Output of a DFT surrogate for known or invented materials

## FrFe2Cl7 (P2_1/m)
ML-r2SCAN+U+rVV10 results
bulk modulus: 13.0 GPa

## Na8SnO6 (R-3)
ML-r2SCAN results
bulk modulus: 65 GPa

## Zr12Co9Se4S28 (P2/c)
ML-r2SCAN+rVV10 results
bulk modulus: 58 GPa

## Dy4In2TeSe (R-3m)
ML-r2SCAN+rVV10 results
bulk modulus: 65 GPa